Estimates for ideal, clean interfaces

Formula  Theory  Remark  Work of separation [J/m²]
Pm-3m TmTl(110) on I4/mcm Ba3SiO5(110)  ML-estimated r2SCAN+rVV10  this method failed a lab check: work of separation  1.63
Heusler Co₂MnGe(110) on tetragonal copper gallium diselenide (101)  ML-estimated r2SCAN+rVV10  this method failed a lab check: work of separation  1.64
Pm-3m ZrRu(110) on P-421c Pd4Se(100)  ML-estimated r2SCAN+rVV10  -  4.25
P4/mmm MnPt(101) on C2/m NbSb2(20-1)  ML-estimated r2SCAN+rVV10  -  2.26